Surrogate-model predictions

Compound & Space group & System & Theory & Remark & Result \\
\hline
hexagonal BN & P6_3/mmc & Ru_{i} diffusion, neutral charge state & estimated DFT (r2SCAN) & - & migration barrier 0.35 eV \\
SiC & F-43m & Li migration by the vacancy mechanism, 3C, on Si's site, paired with a vacancy of Si, charge -2 & ML-predicted DFT (r2SCAN) & - & migration barrier 3.76 eV \\
wurtzite GaN & P6_3mc & gallium–manganese defect pair (Ga_{i}–Mn_{i}) & ML-predicted hybrid DFT (HSE06) & - & binding energy (positive if they attract) (Ga_i(+3) + Mn_i(+2) → Ga_i–Mn_i(+5)) -1.9 eV \\
monoclinic ZrO2 & P21/c & C on O's site next to W on Zr's site & estimated hybrid DFT (HSE06) & - & binding energy (positive if they attract) (between neutral defects) 3.4 eV \\
monoclinic Ga2O3 & - & magnesium–molybdenum defect pair (Mg_{Ga}–Mo_{Ga}) & ML-hybrid DFT (HSE06) & shallow levels aren't counted & transition level above valence band (+1/0) 2.45 eV \\
cuprite Cu2O & Pn-3m & Pd_{i} diffusion, 1+ charge state & ML-predicted DFT (r2SCAN) & - & migration barrier 0.32 eV \\
ordered Hf0.5Zr0.5O2 & Pc & barium–vacancy defect pair (Ba_{Hf}–Va_{Hf}), chemically ordered alloy & estimated hybrid DFT (HSE06) & - & binding energy (positive if they attract) (Ba_Hf(-2) + v_Hf(-2) → Ba_Hf–v_Hf(-4)) 1.09 eV \\
diamond-cubic Ge & Fd-3m & Sb on Ge's site next to Se on Ge's site & surrogate hybrid DFT (HSE06) & shallow levels aren't counted & transition level above valence band (+3/+2) 0.17 eV \\
C & Fd-3m & Bi on C's site next to interstitial C & ML-predicted hybrid DFT (HSE06) & shallow levels aren't counted & transition level above valence band (0/-1) 3.54 eV \\
HfO2 & Pca21 & Si on O's site next to W on Hf's site & estimated hybrid DFT (HSE06) & shallow levels aren't counted & transition level above valence band (-3/-4) 5.29 eV \\
sapphire (Al2O3) & - & sodium–tungsten defect pair (Na_{Al}–W_{Al}) & estimated hybrid DFT (HSE06) & shallow levels aren't counted & transition level above valence band (-2/-3) 7.44 eV \\
c-Si & - & aluminum–gallium defect pair (Al_{Si}–Ga_{Si}) & ML-estimated hybrid DFT (HSE06) & - & binding energy (positive if they attract) (Al_Si(-1) + Ga_Si(-1) + 2 h⁺ → Al_Si–Ga_Si(0)) 0.6 eV \\